Approximate values from a learned model for possibly hypothetical materials (not calculations):

Calculations on the tetragonal Ga2AsP(001) [zincblende (100)]/monoclinic BiVO4(010) interface with ML-r²SCAN+rVV10 (remark: this method failed a lab check) yield an interface separation energy of 0.85 J/m2. Calculations on the cubic Mg2Sn(110)/face-centered cubic Ag(110) interface with ML-r²SCAN+rVV10 (remark: this method failed a lab check) yield an interface separation energy of 1.65 J/m2. With ML-r²SCAN+rVV10, we obtain for Pm-3m NdB6(111) on P-4m2 HgCdTe2(100) [zincblende (110)] (remark: this method failed a lab check) an interface separation energy of 0.55 J/m2. Calculations on the orthorhombic NiSi(001)/cubic CaTe(100) interface with ML-r²SCAN+rVV10 (remark: this method failed a lab check) yield an interface separation energy of 0.84 J/m2.